Estimates for ideal, clean interfaces

surrogate r2SCAN+rVV10 run on Im-3m Nb(110) on I4/mmm BaO2(001) (remark: this method failed a lab check: work of separation) finished: interfacial work of separation = 5.61 J/m^2
surrogate r2SCAN+rVV10 run on Fd-3m HfMo2(100) on Fm-3m AgCl(100) (remark: this method failed a lab check: work of separation) finished: interfacial work of separation = 2.92 J/m^2
surrogate r2SCAN+rVV10 run on Pnma Ru4Si3(001) on C2/c GdNbO4(110) (remark: this method failed a lab check: work of separation) finished: interfacial work of separation = 1.24 J/m^2
surrogate r2SCAN+rVV10 run on film of LiPb(112̄0) [R3̄m] on LiF(100) [Fm3̄m] (remark: this method failed a lab check: work of separation) finished: interfacial work of separation = 0.41 J/m^2
surrogate r2SCAN+rVV10 run on film of Ta₃N₅(110) [Cmcm] on CaMnO₃(010) [Pnma] finished: interfacial work of separation = 2.14 J/m^2
surrogate r2SCAN+rVV10 run on film of Ir(111) [Fm3̄m] on In(110) [I4/mmm] finished: interfacial work of separation = 3.22 J/m^2
surrogate r2SCAN+rVV10 run on film of TaSb₂(101̄) [C2/m] on Ca₃SnO(110) [Pm3̄m] (remark: this method failed a lab check: work of separation) finished: interfacial work of separation = 1.08 J/m^2
surrogate r2SCAN+rVV10 run on film of KSmS₂(101̄4) [R3̄m] on CdSnAs₂(110) [I4̄2d] finished: interfacial work of separation = 0.49 J/m^2
surrogate r2SCAN+rVV10 run on I4/mmm In(101) on Pnma Ca2Si(100) (remark: this method failed a lab check: work of separation) finished: interfacial work of separation = 1.3 J/m^2
surrogate r2SCAN+rVV10 run on Sc(0001)/Mo-ended Mo₂B(001) interface (remark: this method has passed no lab check, and failed one on pairs that react) finished: interfacial work of separation = 4.15 J/m^2
surrogate r2SCAN+rVV10 run on film of MgAu(110) [Pm3̄m] on InSb(111)A [F4̄3m] (remark: this method failed a lab check: work of separation) finished: interfacial work of separation = 1.04 J/m^2
surrogate r2SCAN+rVV10 run on film of Ti₅Se₄(100) [I4/m] on RuSi(110) [P2₁3] (remark: this method failed a lab check: work of separation) finished: interfacial work of separation = 1.53 J/m^2